Estimated by a model fitted to DFT

crystal & method & remark & ideal work of separation (W_sep) [J m-2] \\
\hline
Bi(0001) bonded to α-cristobalite-type SiO₂(111) & estimated r2SCAN+rVV10 & this method failed a lab check: a work of adhesion's change between two substrates & 0.3 \\
Ni(001) bonded to MoC(10−11) & estimated r2SCAN+rVV10 & this method has passed no lab check, and failed one on pairs that react & 4.26 \\